Within ML-r²SCAN+rVV10 with HSE06 band edges, YbHg(110) (Pm-3m)/AlSb(110) (F-43m) (remark: this method failed a lab check) is found to have a p-type Schottky barrier height of 0.69 eV.
Within ML-r²SCAN+rVV10 with HSE06 band edges, R-3m Bi(01-12) on Pnma ScAlO3(100) (remark: this method failed a lab check) is found to have a p-type Schottky barrier height of 3.90 eV.
Within ML-r²SCAN+rVV10 with HSE06 band edges, Ru(0001) (P6$_{3}$/mmc)/Ba$_{4}$Ta$_{2}$O$_{9}$(0001) (P6$_{3}$/m) (remark: this method failed a lab check) is found to have a p-type Schottky barrier height of 1.05 eV.
Within ML-r²SCAN+rVV10 with HSE06 band edges, I4/mmm Pt2Si(100) on P63/mmc BN(0001) (remark: this method failed a lab check) is found to have a p-type Schottky barrier height of 2.04 eV.
Within ML-r²SCAN+rVV10 with HSE06 band edges, Ta(110) (Im-3m)/CaNb$_{4}$O$_{11}$(11-20) (P6$_{3}$22) (remark: this method failed a lab check) is found to have a p-type Schottky barrier height of 3.65 eV.
Within ML-r²SCAN+rVV10 with HSE06 band edges, Fd-3m ZrW2(100) on P-43m Cu3VSe4(100) (remark: this method failed a lab check) is found to have a p-type Schottky barrier height of 1.07 eV.
Pd(110) (Fm-3m)/MgO(100) (Fm-3m) was studied in ML-r²SCAN+rVV10 with HSE06 band edges (remark: this method failed a lab check), where its p-type Schottky barrier height equals 2.93 eV.
Within ML-r²SCAN+rVV10 with HSE06 band edges, WN(10-10) (P-6m2)/Hg$_{2}$GeSe$_{4}$(001) (I-4) (remark: this method failed a lab check) is found to have a p-type Schottky barrier height of 0.85 eV.